Values estimated by a neural network for known or invented materials (not simulated directly)

[ML-r2SCAN] Ti3Ni2Al3 (P-62m, no. 189): estimated VBM–CBM gap = 0.00 eV